Machine-learning estimates, not calculations

estimated hybrid DFT (HSE06) run on carborundum (#216), diffusion of Si-site Sc via Si vacancies, 3C, triply positive finished: migration barrier = 5.25 eV
ML-predicted hybrid DFT (HSE06) run on diamond (carbon), defect pair of a substitutional Co impurity and Na at an interstitial site finished: binding energy (positive if they attract) (between neutral defects) = 4.17 eV
ML-predicted hybrid DFT (HSE06) run on diamond cubic Si (Fd-3m), Ag on Si's site next to interstitial Fe (remark: shallow levels aren't counted) finished: transition level above valence band (+1/0) = 0.53 eV
surrogate DFT (r2SCAN) run on cadmium(II) telluride (#216), diffusion of interstitial Ti, zinc-blende, net charge +4 finished: migration barrier = 1.32 eV
surrogate DFT (r2SCAN) run on GaAs (F-43m), Re migration by the interstitial mechanism, zinc-blende, charge +2 finished: migration barrier = 1.15 eV
ML-predicted hybrid DFT (HSE06) run on calcium difluoride (#225), defect pair of a Ge substitutional on Ca and a Mo substitutional on Ca finished: binding energy (positive if they attract) (Ge_Ca(0) + Mo_Ca(0) → Ge_Ca–Mo_Ca(0)) = 0.89 eV
ML-hybrid DFT (HSE06) run on zincblende gallium monophosphide (#216), defect pair of a Mo substitutional on Ga and a Mo substitutional on Ga (remark: shallow levels aren't counted) finished: transition level above valence band (0/-1) = 1.74 eV
surrogate hybrid DFT (HSE06) run on beta-gallium sesquioxide, defect pair of a Cd substitutional on Ga and the O vacancy (remark: shallow levels aren't counted) finished: transition level above valence band (+1/-1) = 3.06 eV
ML-predicted hybrid DFT (HSE06) run on yttrium aluminium garnet (#230), diffusion of interstitial In, garnet, triply positive finished: migration barrier = 1.12 eV
estimated hybrid DFT (HSE06) run on monoclinic hafnium(IV) oxide, defect pair of a Se substitutional on O and Li at an interstitial site finished: binding energy (positive if they attract) (between neutral defects) = 0.29 eV
ML-hybrid DFT (HSE06) run on zinc-blende InP (F-43m), Nb on In's site next to interstitial F (remark: shallow levels aren't counted) finished: transition level above valence band (+1/0) = 1.06 eV
ML-predicted hybrid DFT (HSE06) run on YF3 (Pnma), As migration by the interstitial mechanism, orthorhombic, charge +3 finished: migration barrier = 1.7 eV